This document contains no calculations or measurements, only machine-learned estimates of what each named method would give. Some random noise has been added.

Within the ML-r2SCAN approximation, the impurity-modified work of separation for the TiN(001)/Ti-ended TiB2(0001) (aluminium diboride structure) interface with 9.5 atoms of O per square nanometre (remark: not checked against measurements) takes the value 1.08 J/m².
If you need the relaxed interfacial work of separation for the Ti(0001)/LaScO3(010) (orthorhombic perovskite structure) stack with 1.2e15 Mg atoms per square centimetre between the layers (remark: not checked against measurements), ML-r2SCAN gives 1.7 J/m².
The ML-r2SCAN data give the relaxed separation energy per unit area for the Cu(111)/SrO-ended SrTiO3(001) (cubic perovskite structure) junction incorporating H at 0.60 monolayer coverage (remark: not checked against measurements) as about 0.60 J/m².
The ML-r2SCAN prediction for the relaxed work of adhesion of an interface holding 1.2e15 atoms/cm² of B between Sr(111) and anti-CdI2-type Ta2C(01-11) (remark: not checked against measurements) is 2.6 J/m².
In the ML-r2SCAN description of Cu(001) deposited over 1.1e15 atoms/cm² of F on V2C(111) (ζ-Fe2N structure) (remark: not checked against measurements), the interfacial work of separation is 0.3 J/m².
Property: relaxed work of separation; system: Bi(0001) on B-ended W2B(001) (CuAl2 structure) with 8.1e14 P atoms per square centimetre where the two meet (remark: not checked against measurements); ML-r2SCAN value: 0.11 J/m².
Question: For HfSi2(111) (C49 structure) coated with Al(001), with 7.9e14 F atoms per square centimetre at the boundary (remark: this method has passed no lab check, and failed one on pairs that react), what is the relaxed adhesion energy (work per area to split the interface, minimized over which surface keeps the impurity) in ML-r2SCAN+rVV10? Answer: 1.1 J/m2.
The table lists the ML-r2SCAN+rVV10 relaxed separation energy per unit area for an interface holding 13.8 Mn atoms per square nanometre between Nb(110) and Ta2C(01-11) (anti-CdI2 structure) (remark: this method has passed no lab check, and failed one on pairs that react) as about 5.2 J/m².
Checked the ML-r2SCAN+rVV10 relaxed separation energy per unit area for an overlayer of Ag(111) on rutile-type OsO2(101) with 6.1 Cr atoms per square nanometre at the buried interface (remark: this method has passed no lab check, and failed one on pairs that react) and got 1.8 J/m².
Property: separation energy per unit area (after relaxation, impurity kept on the side that minimizes the energy); system: an interface holding an amount of H equivalent to 0.29 ML between Cu(111) and LaScO3(100) (orthorhombic perovskite structure) (remark: this method failed a lab check: a work of adhesion's change between two substrates); ML-r2SCAN+rVV10 value: 1.0 J/m2.
Using ML-r2SCAN, we find that the relaxed separation work (lower of the values for leaving the impurity on the film or on the substrate) for Au(111)/wurtzite-type BeO(11-20) with S impurities at 3.9e14 cm⁻² between film and substrate (remark: not checked against measurements) is 0.0 J/m².
Result for Sb(0001) on Si-ended FeSi-type CoSi(111) with 3.0 atoms of C per square nanometre where the two meet (remark: not checked against measurements), ML-r2SCAN level, work of separation (relaxed separated slabs minus the joined interface, per unit area, with the impurity on its preferred side): 0.9 J/m2.
ML-r2SCAN predicts the relaxed work of separation (impurity left on the energetically preferred surface) for X2 oxyorthosilicate-type Y2SiO5(001) covered first with F at an areal density of 4.1 nm^-2 and then with Pb(001) (remark: not checked against measurements) to be 1.17 J/m².
If you need the interfacial work of separation for W(110) bonded to polar orthorhombic hafnia-type HfO2(110) with N impurities at 7.5e14 cm⁻² in between (remark: not checked against measurements), ML-r2SCAN gives 1.2 J/m2.
